Estimates, from a fitted model

Columns: ML-estimated E_g [eV]; ML-estimated static permittivity; ML-estimated bulk modulus K [GPa]
SrGa<sub>2</sub>SO<sub>3</sub> is 4.14, 10.0, 76
Zn0.8Mn0.2Te is 2.26, 10.5, 45.4
ZnAsS<sub>3</sub> is 2.44, 13.7, 30.0
MoSe1.42Te0.58 is 1.37, 15.1, 48.4
K2BiBr4S2 is 1.94, 11.9, 14.5
K2Cd3(SeO3)4 is 4.72, 8.4, 35.7
Rb<sub>1.9</sub>Ag<sub>0.1</sub>Sn<sub>2</sub>Hg<sub>3</sub>S<sub>8</sub> is 2.36, 12.9, 22.8
Sn<sub>0.11</sub>Pb<sub>0.9</sub>Se<sub>0.89</sub>S<sub>0.1</sub> is 0.16, 263, 50
RbZn<sub>4</sub>In<sub>5</sub>Te<sub>12</sub> is 1.54, 11.4, 25.7
Zr<sub>0.24</sub>CoC<sub>5.76</sub>Ag<sub>3</sub>N<sub>6</sub> is 3.87, 6.2, 25.3
Sr<sub>2</sub>C<sub>0.1</sub>B<sub>0.9</sub>N<sub>2</sub>Cl is 3.73, 8.4, 54
LiLu<sub>3</sub>(FO<sub>2</sub>)<sub>2</sub> is 6.50, 12.7, 125
Cs<sub>2</sub>HfGeBr<sub>10</sub> is 3.17, 7.2, 10.0
YZnFe<sub>5</sub>O<sub>10</sub> is 1.79, 18.2, 183
NaYSnS₄ [No. 14] is 2.36, 11.3, 36.2
Rb<sub>2</sub>Ge<sub>2</sub>Se<sub>5</sub> is 2.11, 8.4, 14.5
BaRbBS3 is 3.49, 8.6, 22.9
Cs<sub>6</sub>Y<sub>2</sub>NbSb<sub>5</sub>O<sub>20</sub> is 3.86, 13.1, 61
Ge2Se5 is 2.04, 10.6, 15.2
Gd<sub>0.9</sub>Lu<sub>0.1</sub>BSb<sub>2</sub>O<sub>8</sub> is 3.50, 11.0, 127
Sr<sub>2</sub>SiS<sub>4</sub> is 3.87, 11.1, 41.3
Li<sub>3</sub>P<sub>0.9</sub>As<sub>0.1</sub> is 1.95, 11.6, 32.7
Cs<sub>2</sub>GdF<sub>4</sub> is 2.54, 7.7, 27.8
Tl2S3Ge is 2.09, 20.6, 20.7